According to ML-r2SCAN+rVV10, glassy Hf$_{20}$Sc$_{15.5}$Si$_{5.3}$O$_{29.6}$N$_{29.6}$ (remark: a learned potential made the glass) has a dens. of 7.00 g cm⁻³.
According to ML-r2SCAN+rVV10 with HSE06 band edges, Fm-3m GeTe(110) on I41/a ZrGeO4(001) has a valence band lineup (GeTe measured from ZrGeO$_{4}$) of 4.48 eV.
According to ML-r2SCAN, the (010) surface of GaCrTa2O8 (space group Imm2) has an ionisation energy of 6.61 eV.
At the ML-r2SCAN+rVV10 with HSE06 band edges level, Se vacancy in AgCuSb2Se4 (space group P21/m) (remark: further charges may be stable) shows an ε(-/0) − E$_{v}$ of 0.62 eV.
At the ML-r2SCAN+rVV10 with HSE06 band edges level, SrHg(111) on an In$_{2}$Si$_{2}$O$_{7}$(010) substrate (remark: this method failed a lab check) shows an electron barrier height of 0.68 eV.
According to ML-r2SCAN, orthorhombic TiYP$_{2}$ (space group Cmcm) has a predicted VBM–CBM gap of 0.00 eV.
At the ML-r2SCAN+rVV10 level, trigonal Cu$_{3}$P$_{2}$Se$_{8}$ (space group P$\bar{3}$m1) shows a predicted VBM–CBM gap of 0.00 eV.
According to ML-HSE06, NaTi6Nb3O20 (space group C2) has an ε$_{∞}$ of 4.79.